Learned estimates of DFT results for materials that may not exist.

Ag3TaTe4 (P-43m), (100) surface by ML-r2SCAN+rVV10 → valence band maximum below the vacuum level 4.38 eV
amorphous Au16Ge13Si8S63 by ML-r2SCAN+D3 (remark: a learned potential made the glass) → ΔE_form -0.39 eV/atom